Estimated by a model fitted to DFT

Calculations on Nb2AlC(0001) grown on RbHoSe2(0001) with ML-predicted r2SCAN+rVV10 (remark: this method failed a lab check: work of separation) yield a work of separation W_sep of 0.39 J m-2. With ML-predicted r2SCAN+rVV10, we obtain for Fd-3m TiW(110) [bcc (110)] on Pnma LaGaO3(100) (remark: this method failed a lab check: work of separation) a work of separation W_sep of 2.87 J m-2.